ML estimates for known or invented materials (not simulated directly):

We ran ML-r2SCAN, quasi-harmonic to first order on AlLaBaO4 [P212121, No. 19] and found that its mean linear thermal expansion coefficient at 300 K from r2SCAN is 10.7 ppm/°C.

When BaCrO3 [P4/mbm] is calculated with ML-DFT (r2SCAN), the mean linear CTE at 300 K is 12.3 ppm/°C.

When TaAl3O4 [P63/mmc, No. 194] is calculated with ML-r2SCAN, quasi-harmonic to first order, the mean linear thermal expansion coefficient at 300 K from r2SCAN is 6.5 ppm/°C.

We ran ML-r2SCAN, quasi-harmonic to first order on Mg3As [P42/n, No. 86] and found that its mean linear thermal expansion coefficient at 300 K from r2SCAN is 19.0 ppm/°C.

We ran ML-r2SCAN, quasi-harmonic to first order on Ir2Ti3Ge3 [P-62m, No. 189] and found that its mean linear thermal expansion coefficient at 300 K from r2SCAN is 9.7 ppm/°C.

When Ca3Rb3GeTe3P [R-3, No. 148] is calculated with ML-r2SCAN, quasi-harmonic to first order, the mean linear thermal expansion coefficient at 300 K from r2SCAN is 18.8 ppm/°C.

We ran ML-r2SCAN, quasi-harmonic to first order on Co2BO [P-6m2, No. 187] and found that its mean linear thermal expansion coefficient at 300 K from r2SCAN is 9.8 ppm/°C.

We ran ML-r2SCAN, quasi-harmonic to first order on Pd6Ca2B [Fm-3m, No. 225] and found that its mean linear thermal expansion coefficient at 300 K from r2SCAN is 12.9 ppm/°C.

We ran ML-DFT (r2SCAN) on W4TiTa6Sc3C3 [Pm, No. 6] and found that its mean linear CTE at 300 K is 5.5 ppm/°C.

We ran ML-r2SCAN, quasi-harmonic to first order on MgGeN2 [Pna21, No. 33] and found that its mean linear thermal expansion coefficient at 300 K from r2SCAN is 4.2 ppm/°C.

We ran ML-DFT (r2SCAN) on OsW2N [P-6m2, No. 187] and found that its mean linear CTE at 300 K is 4.7 ppm/°C.

We ran ML-r2SCAN, quasi-harmonic to first order on CuGa2Zn3MgSr6 [C2, No. 5] and found that its mean linear thermal expansion coefficient at 300 K from r2SCAN is 19.4 ppm/°C.